Estimated by a model fitted to DFT

crystal	theory	work of separation [J/m²]
cubic NaCl(100) covered by tetragonal Zn$_3$P$_2$(001)	ML-r2SCAN+rVV10	0.46
Fm-3m Ar(111) on R-3 BaSnF6(11-20)	ML-r2SCAN+rVV10	0.15